Estimates, from a fitted model

Columns: ML-estimated E_g [eV]; ML-estimated formation enthalpy [eV/atom]; ML-estimated Debye temperature [K]
Cs2K0.7Na0.3InCl6: 4.77 -2.01 181
NaIn0.25Tb0.75W3S8: 1.02 -1.05 257
BiSBr0.78Cl0.22 (Pnma, no. 62): 1.87 -0.60 153
Pb1.8Ni0.2WO5 (C2/m): 3.11 -1.73 224
VAgGeS4: 1.05 -0.62 256
Pb2Ag6S12Sb2Si: 1.64 -0.31 170
As0.8P0.2: 0.36 0.00 242
Cs19In4Cu7H19Se19N4: 2.25 -0.71 146
KAg2ScS3: 2.06 -1.18 246
Cu12As4O13 (I-43m, no. 217): 2.22 -0.88 244
Be0.99Mo0.01O: 6.69 -3.11 1210
Ag4C3: 1.79 0.70 225
Ca3Mo0.98W0.02O6: 2.97 -2.94 499
SmKTe2 (R-3m, no. 166): 2.19 -1.60 182
Ca7Bi4S13: 1.57 -1.49 260
SiSe2S6: 2.43 -0.26 182